Formula  Symmetry  Method  Remark  Predicted energy gap [eV]
Li₃UV₂S₆  C2/m  ML-HSE  -  1.3
TlPbBr3  R3c  ML-HSE  -  3.4
CoRuSiP  Pmc2₁  ML-G0W0 with spin-orbit coupling  -  0.3
NASICON-type calcium titanium phosphate  -  ML-HSE  -  4.7
LiZn₂CoMn₂O₈  Cmc2₁  ML-HSE  -  2.8
Ta2NiTe6  C2/m  ML-HSE  -  0.0
Ba3Sc2O5F2  I4/mmm  ML-HSE06+D3  -  5.4
KNaSe  Pnma  ML-HSE  -  3.1
YInAl₂O₆  Pmn2₁  ML-HSE  -  5.3
UInNiTe₃  P3̄m1  ML-HSE  -  0.0
RbNaMgP2O7  P21/c  ML-HSE  -  6.7
Tl₃Bi₂Cl₉  P321  ML-HSE  -  3.9
Mg₂In₂O₅  P3̄m1  ML-HSE  -  2.7
Sn2IrRuO8  P-42m  ML-HSE  -  1.3
Ti₂O₂SeS  P2₁  ML-HSE  -  1.6
K₅RbLi₂S₄  P1̄  ML-HSEsol  -  3.5
Ba₂MnTiO₆  R3m  ML-HSE  -  3.3
K₂CaCl₅  I4mm  ML-HSE  -  2.1
LiCrGaFeS₅  I4̄2d  ML-HSE06+D3  -  2.0
Sr₂P₇Br  P2₁3  ML-HSE  -  2.9
MgHf(PO₄)₂  P2₁/c  ML-HSE  -  6.7
Sr3SnO4  Imm2  ML-HSE  -  2.0
phosphoric anhydride  C2/m  ML-HSE  -  7.1
TlYHf₂(BO₃)₄  P1̄  ML-HSE  -  5.6
Rb₂Zn₂O₃  Pnma  ML-HSE  -  3.2
CaNi₃O₄  Ama2  ML-GW (G0W0@r²SCAN)  -  1.5
CaAl₂GeAs₄  P3₁21  ML-DD-r²SCANH  -  1.5
Ho₆SiTe₁₁  P321  ML-HSE  4f levels left out  1.1
LaTiBrF₆  P2₁/m  ML-HSE  -  3.5
WGd₆O₁₂  Pnnm  ML-HSE  -  4.3
LaMg₃Te₃P₅  Pc  ML-G0W0@HSE06 with spin-orbit coupling  -  1.6
Ni3Ag2Po2Te2  Pnma  ML-HSE  -  0.0